# Neural-network predictions for known or invented materials (not calculations)

Crystal & Symmetry & Case & Theory & Electron work function [eV] \\
\hline
Sn4Se & P-421c & (102) surface & ML-r²SCAN & 4.4 \\